* tetragonal Pu1 S3 Si1 Te5 Y8 (space group P4/mmm, #123): ML-r2SCAN+rVV10 plasma frequency 2.2 eV
* Sm2MnRhO6 (space group P-1): ML-r2SCAN shear modulus 64 GPa